Surrogate-model predictions

formula; case; functional; remark; result
monoclinic Ga2O3; substitutional Te on the O site next to the Te-on-O substitution; ML-predicted HSE06; -; energy gain upon Te_O(0) + Te_O(+2) → Te_O–Te_O(+2) 0.92 eV
3C-SiC; P atom at an interstitial site in charge state -1; surrogate r2SCAN; -; migration barrier 1.61 eV
monoclinic HfO2; nearest-neighbor pair of a Ta atom occupying a Hf site and Nb on the Hf site; ML-HSE06; shallow levels aren't counted; depth of the +2/+1 level below the CBM 2.14 eV
wurtzite ZnO; complex of a Ga atom occupying a Zn site and a P atom occupying an O site; ML-estimated HSE06; shallow levels aren't counted; transition level for +2/+1 relative to the VBM 0.33 eV